Neural-network predictions.

When I4/mcm TlInSe2(110) on Fd-3m Si(100) is calculated with ML-r2SCAN+rVV10 (remark: this method failed a lab check), the work of separation W_sep is 0.8 J/m².

We ran ML-HSE06 with spin–orbit coupling on the In0.5Al0.1875Ga0.3125P–In0.5Al0.5As0.875P0.125 heterointerface, pseudomorphic on GaAs(001) (remark: this method failed a lab check) and found that its CBO (In0.5Al0.5As0.875P0.125 − In0.5Al0.1875Ga0.3125P) is -0.1 eV.

When P63mc KSnAs(10-10) on I41/amd BaCu2O2(100) is calculated with ML-r2SCAN+rVV10 with HSE06 band edges, the VBO (KSnAs − BaCu2O2) is 1.7 eV.

When a film of Mo2N(001) on BaCu4S3(011), fit 2 is calculated with ML-r2SCAN+rVV10 with HSE06 band edges (remark: this method failed a lab check), the Schottky barrier height for electrons is 0.2 eV.

We ran ML-r²SCAN on the (30-31) hexagonal vanadium diboride surface (P6/mmm) and found that its surface formation energy is 2.9 J/m².

When a film of IrO2(100) on Ca2Si(001) is calculated with ML-r2SCAN+rVV10 with HSE06 band edges (remark: this method failed a lab check), the Schottky barrier height for electrons is 0.7 eV.

When tetragonal intermetallic Mg8Al21Zn3Au32 (P4/mmm) is calculated with ML-r²SCAN, the formation energy per atom is -0.4 eV/atom.

When V on Am's site in AmSF (P4/nmm) is calculated with ML-r2SCAN with HSE06 band edges (remark: further charges may be stable), the ε(0/-1) − Ev is 1.4 eV.

When amorphous Fe64B16Ni10Ta10 is calculated with ML-r²SCAN (remark: a learned potential made the glass; the modulus is about 15% above a fully relaxed glass's), the modulus of elasticity is 164 GPa.

When P vacancy in MgSiAsP (I212121) is calculated with ML-HSE06 (remark: further charges may be stable), the ε(0/-1) − Ev is 1.3 eV.

We ran ML-HSE06 with spin–orbit coupling on CdSe/Zn0.4375Cd0.5625S0.5Te0.5 on Zn0.125Cd0.875Se(001) (remark: this method failed a lab check) and found that its CBO (Zn0.4375Cd0.5625S0.5Te0.5 − CdSe) is 0.6 eV.

We ran ML-r²SCAN on an amorphous SiO2/HfO2 stack with an oxide layer whose cations are 50% gallium and 50% tin at a combined areal density of 3.6×10¹⁴ cm⁻² (remark: a learned potential made the glass; this method failed a lab check; the HfO2 is largely crystalline) and found that its threshold-voltage change (ΔVTH) is 0.04 V.